Estimates, from a fitted model

# ML-estimated lattice parameter a [Å]
BaAu2S4 [#88], 8.53
Rh13Te3 [#227], 7.12
Mg1.99Li0.01Si0.9Sn0.1 [#225], 6.71
Ba2.92Sr0.08MgSb2O9 [#194], 5.893
Au0.08Pd0.92Te2 [#164], 4.018
CsLiZnSe2 [#139], 4.421
Mo0.5Sb0.5S2 [#160], 4.511
Cs3Sb0.7Bi1.3Br9 [#164], 8.88
BaNi1.8Co0.2As2 [#139], 4.173
NiAsSi [#129], 4.555
Zn0.68Fe0.32Cu2GeSe4 [#121], 5.657
Gd2Ir3Ge5 [#128], 8.25
Sr17Tm16Zn8Pt4O57 [#87], 10.71
GdSiPt [#129], 4.465
KYMgF6 [Fd-3m], 8.69
Sr17Tb16Cu8Pt4O57 [#87], 9.00